Estimated by a model fitted to DFT

formula	method	remark	work of separation [J/m²]
Mg(10-10) (P6_3/mmc)/Nb4N5(100) (I4/m) junction	ML-r²SCAN+rVV10	-	2
Fd-3m Bi2Ru2O7(100) on P21/m TiS3(001)	ML-r²SCAN+rVV10	this method failed a lab check: work of separation	0.64
NbAs2(20-1) (C2/m)/Bi2TeO6(110) (Cmce) junction	ML-r²SCAN+rVV10	this method failed a lab check: work of separation	1.36
I41/amd Mo2N(100) on P63/mcm Hf5Ge3(10-10)	ML-r²SCAN+rVV10	-	3.96
NbAs(001) (I4_1md)/MoO2(010) (P2_1/c) junction	ML-r²SCAN+rVV10	-	3.39
CoAl(110) (Pm-3m)/CaTiO3(001) (Pnma) junction	ML-r²SCAN+rVV10	this method failed a lab check: work of separation	1.18
Mo3Ge(100) (Pm-3n)/CrB(111) (Cmcm) junction	ML-r²SCAN+rVV10	-	4.02
P-6m2 ZrTe(11-20) on P63/mmc Er(10-10)	ML-r²SCAN+rVV10	-	2.01
Cu3Au(100) (Pm-3m)/LaCuO2(01-12) (R-3m) junction	ML-r²SCAN+rVV10	this method failed a lab check: work of separation	1.27
PdGe(101) (Pnma)/Ti5Al2C3(0001) (R-3m) junction	ML-r²SCAN+rVV10	-	4.04
Sb2Te(0001) (P-3m1)/Y5Ge3(0001) (P6_3/mcm) junction	ML-r²SCAN+rVV10	-	2.28
P-3m1 Sb2Te(0001) on I-42d AgGaTe2(110)	ML-r²SCAN+rVV10	this method failed a lab check: work of separation	0.23
R-3m PtTe(0001) on Fm-3m Na2Se(110)	ML-r²SCAN+rVV10	this method failed a lab check: work of separation	0.39
LuMg(111) (Pm-3m)/V2AlC(0001) (P6_3/mmc) junction	ML-r²SCAN+rVV10	-	2.92
Ta2C(0001) (P-3m1)/InP(111)B (F-43m) junction	ML-r²SCAN+rVV10	this method failed a lab check: work of separation	3.64
TiAl(110) (P4/mmm)/Sc5Si3(10-10) (P6_3/mcm) junction	ML-r²SCAN+rVV10	-	2.75